Rough figures, taken from calculations and perturbed at random.

If approximate r²SCAN is used for interstitial Zr diffusion in diamond-cubic silicon (1+ charge state, unpaired electrons: 3) (remark: If the spin changes on the way, to 1 unpaired electrons, the barrier in r2SCAN could be as low as 2.15 eV; If the spin changes on the way, to 1 unpaired electrons, the barrier in HSE06 could be as low as 2.20 eV), the resulting migration barrier (in all three dimensions) is about 3.0 eV.
Within the approximate HSE approximation, the migration barrier (in all three dimensions) for O-vacancy-assisted migration of O-site Cl in bixbyite indium oxide (3+ charge state) takes the value 2.3 eV.
In approximate HSE, the migration barrier (within the (0 0 1) plane) associated with interstitial H diffusion in rhombohedral lanthanum aluminate (1- charge state) is about 0.8 eV.
The approximate HSE data give the migration barrier (within the (0 0 1) plane) for Si migration by the interstitial mechanism in ZnO (P63mc, wurtzite, charge +4) as 2.50 eV.
System: interstitial Na diffusion in ordered zinc-blende Si0.5Ge0.5 (1+ charge state); functional: approximate r²SCAN; migration barrier (in all three dimensions): 1.2 eV.
According to approximate r²SCAN, the migration barrier (in all three dimensions) for interstitial Br diffusion in zinc-blende ZnTe (1+ charge state) (remark: The final single points moved r2SCAN's barrier by -0.15 eV, so it depends on the k-points, or on which electronic state a run finds) equals about 0.69 eV.
The short answer is that the approximate HSE migration barrier (in all three dimensions) for interstitial Hf diffusion in fluorite-type calcium fluoride (2+ charge state, unpaired electrons: 2) is 2.3 eV.
